Machine-learning estimates (not first-principles results).

With ML-r2SCAN+U, we obtain for CeLiO2 (P21/c, #14) a modulus of rigidity of 53 GPa. With ML-r²SCAN, we obtain for Al2Cu28Ge7PbY3 (C2/m, #12) a modulus of rigidity of 55 GPa. With ML-r2SCAN+rVV10, we obtain for CdErS3Tl (Cmcm, #63) a modulus of rigidity of 19.5 GPa. Calculations on CaCu4Ir2Si3Zn5 (Cmm2, #35) with ML-r²SCAN yield a modulus of rigidity of 63 GPa.